Machine-learning estimates, not calculations

Formula  Method  Remark  Result
interface between Ce(001) and MgO(001) (rock salt type)  ML-r2SCAN+rVV10  this method failed a lab check: a work of adhesion's change between two substrates  separation work 0.77 J m-2
Cu6Sn5(110) [C2/c] on NbP(001) [I41md]  ML-r2SCAN+rVV10  -  ideal work of separation (W_sep) 3.27 J m-2
Ir3Ge7(110) [Im-3m] on Ag(111) [Fm-3m]  ML-r2SCAN+rVV10  -  ideal work of separation (W_sep) 1.91 J m-2
Fe(110) on Si-ended Mo5Si3(110) (W5Si3 structure)  ML-r2SCAN+rVV10  this method has passed no lab check, and failed one on pairs that react  separation work 4.54 J m-2
Ag(110) [Fm-3m] on AlInAs2(112) [P-4m2] [zincblende (110)]  ML-r2SCAN+rVV10  this method failed a lab check: work of separation  ideal work of separation (W_sep) 1.2 J m-2
PbTiO3(100) [P4mm] on TlInTe2(110) [I4/mcm]  ML-r2SCAN+rVV10  -  ideal work of separation (W_sep) 0.49 J m-2
AlN(10-10) [P63mc] on InSe(0001) [P-6m2]  ML-r2SCAN+rVV10  -  ideal work of separation (W_sep) 0.43 J m-2
YSi2(001) [I41/amd] on Ho(10-10) [P63/mmc]  ML-r2SCAN+rVV10  -  ideal work of separation (W_sep) 2.96 J m-2
Ni2B(110) [I4/mcm] on KHoS2(10-11) [R-3m]  ML-r2SCAN+rVV10  this method failed a lab check: work of separation  ideal work of separation (W_sep) 1.31 J m-2
Fm-3m YH2(111) on I-42m Cu2ZnGeS4(110)  ML-r2SCAN+rVV10  this method failed a lab check: work of separation  ideal work of separation (W_sep) 1.21 J m-2
CuAl2(211) [I4/mcm] on RbLaS2(10-14) [R-3m]  ML-r2SCAN+rVV10  this method failed a lab check: work of separation  ideal work of separation (W_sep) 0.83 J m-2
Ti6Ge5(010) [Ibam] on NaRhO2(0001) [R-3m]  ML-r2SCAN+rVV10  this method failed a lab check: work of separation  ideal work of separation (W_sep) 0.87 J m-2
Pm-3n Nb3Au(110) on P4/nmm BiOF(001)  ML-r2SCAN+rVV10  this method failed a lab check: work of separation  ideal work of separation (W_sep) 2.01 J m-2
P213 RhSi(100) on P63/mmc Hf2S(10-12)  ML-r2SCAN+rVV10  -  ideal work of separation (W_sep) 3.45 J m-2
Pm-3m RuAl(100) on I-4 ZnGa2S4(100)  ML-r2SCAN+rVV10  this method failed a lab check: work of separation  ideal work of separation (W_sep) 2.46 J m-2
Pm-3m TiTc(110) on Fm-3m Ca(110)  ML-r2SCAN+rVV10  -  ideal work of separation (W_sep) 1.96 J m-2
TmTl(111) [Pm-3m] on Ti3O(0001) [P-31c]  ML-r2SCAN+rVV10  -  ideal work of separation (W_sep) 3 J m-2
La(0001) [P63/mmc] on Pb(111) [Fm-3m]  ML-r2SCAN+rVV10  -  ideal work of separation (W_sep) 1.71 J m-2
I4/mmm VNi3(112) on Immm CsS(011)  ML-r2SCAN+rVV10  this method failed a lab check: work of separation  ideal work of separation (W_sep) 1.48 J m-2
NiSi(111) [Pnma] on Cs2ZrCl6(110) [Fm-3m]  ML-r2SCAN+rVV10  this method failed a lab check: work of separation  ideal work of separation (W_sep) 0.41 J m-2
Cs(100) [Im-3m] on GdSb(100) [Fm-3m]  ML-r2SCAN+rVV10  -  ideal work of separation (W_sep) 0.81 J m-2
Fd-3m YRh2(111) on Pm-3m MgAg(111)  ML-r2SCAN+rVV10  -  ideal work of separation (W_sep) 2.89 J m-2
YP(100) [Fm-3m] on Ni3P(100) [I-4]  ML-r2SCAN+rVV10  -  ideal work of separation (W_sep) 2.31 J m-2
Pm-3m SrTiO3(110) on F-43m AgI(110)  ML-r2SCAN+rVV10  -  ideal work of separation (W_sep) 0.38 J m-2
Rh(111) on Ti-ended Ti2SC(0001) (211 MAX structure)  ML-r2SCAN+rVV10  this method has passed no lab check, and failed one on pairs that react  separation work 5.84 J m-2
CoSi2(111) [Fm-3m] on IrO2(110) [P42/mnm]  ML-r2SCAN+rVV10  -  ideal work of separation (W_sep) 3.19 J m-2
Ni3Si(110) [Pm-3m] on MoTe2(001) [P21/m]  ML-r2SCAN+rVV10  -  ideal work of separation (W_sep) 1.84 J m-2
IrO2(110) [P42/mnm] on RbBr(110) [Fm-3m]  ML-r2SCAN+rVV10  this method failed a lab check: work of separation  ideal work of separation (W_sep) 0.96 J m-2
Mg(0001) [P63/mmc] on PbO(100) [Pbcm]  ML-r2SCAN+rVV10  this method failed a lab check: work of separation  ideal work of separation (W_sep) 0.31 J m-2
NbN(10-10) [P-6m2] on Li2AgSb(100) [F-43m]  ML-r2SCAN+rVV10  this method failed a lab check: work of separation  ideal work of separation (W_sep) 1.53 J m-2
Sc3InN(100) [Pm-3m] on YGe3(010) [Cmcm]  ML-r2SCAN+rVV10  -  ideal work of separation (W_sep) 2.77 J m-2
Fm-3m TaN(100) on P42/mnm FeGa3(001)  ML-r2SCAN+rVV10  this method failed a lab check: work of separation  ideal work of separation (W_sep) 2.26 J m-2